# Output of a DFT surrogate for possibly hypothetical materials (not first-principles results)

* Cmcm YBO3(100) on I-42m Cu2ZnSiTe4(001): ML-r2SCAN+rVV10 (remark: this method failed a lab check) interfacial work of separation 0.78 J/m^2
* fcc Au(110)/cubic NiAl(110) interface: ML-r2SCAN+rVV10 (remark: this method failed a lab check) interfacial work of separation 2.81 J/m^2
* tetragonal AlInAs<sub>2</sub>(001) [zincblende (100)]/tetragonal LaOCl(001) interface: ML-r2SCAN+rVV10 (remark: this method failed a lab check) interfacial work of separation 0.42 J/m^2
* rhombohedral PdCoO<sub>2</sub>(0001)/β-TeO<sub>3</sub>(10-11) interface: ML-r2SCAN+rVV10 (remark: this method failed a lab check) interfacial work of separation 3.68 J/m^2
* hexagonal Ti<sub>2</sub>AlC(0001)/Th<sub>2</sub>N<sub>2</sub>S(103) (I4/mmm) interface: ML-r2SCAN+rVV10 (remark: this method failed a lab check) interfacial work of separation 2.62 J/m^2
* zinc-blende ZnTe(110)/hexagonal Ti<sub>5</sub>Si<sub>3</sub>(0001) interface: ML-r2SCAN+rVV10 (remark: this method failed a lab check) interfacial work of separation 1.87 J/m^2
* P-3m1 Hf2N2S(01-11) on Fm-3m Mg2Sn(110): ML-r2SCAN+rVV10 (remark: this method failed a lab check) interfacial work of separation 0.82 J/m^2
* Fm-3m PbS(110) on F-43m ScNiBi(110): ML-r2SCAN+rVV10 (remark: this method failed a lab check) interfacial work of separation 1.71 J/m^2
* cubic BaTe(100)/tetragonal SnO<sub>2</sub>(110) interface, lattice match 2: ML-r2SCAN+rVV10 (remark: this method failed a lab check) interfacial work of separation 0.90 J/m^2
* cubic BaSe(100)/tetragonal Si<sub>3</sub>Ge(112) [diamond structure (110)] interface: ML-r2SCAN+rVV10 (remark: this method failed a lab check) interfacial work of separation 0.64 J/m^2
* Fm-3m AgBr(100) on Pmc21 AlInN2(100) [wurtzite (11-20)], fit 2: ML-r2SCAN+rVV10 (remark: this method failed a lab check) interfacial work of separation 1.33 J/m^2
* tetragonal PrSF(001)/orthorhombic AlGaN<sub>2</sub>(010) [wurtzite (10-10)] interface: ML-r2SCAN+rVV10 (remark: this method failed a lab check) interfacial work of separation 1.09 J/m^2
* tetragonal SrTiN<sub>2</sub>(001)/rhombohedral Bi<sub>4</sub>Te<sub>3</sub>(01-15) interface: ML-r2SCAN+rVV10 (remark: this method failed a lab check) interfacial work of separation 0.52 J/m^2
* zircon-type YVO<sub>4</sub>(110)/cubic Si(111) interface: ML-r2SCAN+rVV10 (remark: this method failed a lab check) interfacial work of separation 1.53 J/m^2
* P6/mmm TaB2(0001) on P63mc CdSe(11-20): ML-r2SCAN+rVV10 (remark: this method failed a lab check) interfacial work of separation 2.28 J/m^2
* tetragonal BaZrN<sub>2</sub>(001)/trigonal CaMg<sub>2</sub>As<sub>2</sub>(0001) interface: ML-r2SCAN+rVV10 (remark: this method failed a lab check) interfacial work of separation 1.07 J/m^2
* tetragonal GeO<sub>2</sub>(100)/orthorhombic NiSi(001) interface: ML-r2SCAN+rVV10 (remark: this method failed a lab check) interfacial work of separation 1.79 J/m^2
* Fm-3m Na2S(111) on P63mc CdSe(10-10): ML-r2SCAN+rVV10 (remark: this method failed a lab check) interfacial work of separation 0.48 J/m^2
* L12 ScRh<sub>3</sub>(110)/trigonal BaMg<sub>2</sub>Bi<sub>2</sub>(0001) interface, lattice match 2: ML-r2SCAN+rVV10 (remark: this method failed a lab check) interfacial work of separation 2.70 J/m^2
* F-43m GaSb(110) on Pnma YScO3(100), fit 3: ML-r2SCAN+rVV10 (remark: this method failed a lab check) interfacial work of separation 0.77 J/m^2
* tetragonal AlInAs<sub>2</sub>(112) [zincblende (110)]/4H SiC(10-10) interface: ML-r2SCAN+rVV10 (remark: this method failed a lab check) interfacial work of separation 2.10 J/m^2
* monoclinic PbTi<sub>3</sub>O<sub>7</sub>(001)/rhombohedral AlF<sub>3</sub>(01-12) interface: ML-r2SCAN+rVV10 (remark: this method failed a lab check) interfacial work of separation 1.04 J/m^2
* orthorhombic Te<sub>2</sub>SO<sub>7</sub>(110)/monoclinic YTaO<sub>4</sub>(001) interface: ML-r2SCAN+rVV10 (remark: this method failed a lab check) interfacial work of separation 0.74 J/m^2
* 4H SiC(11-20) on P63/mmc WSe2(0001): ML-r2SCAN+rVV10 (remark: this method failed a lab check) interfacial work of separation 0.41 J/m^2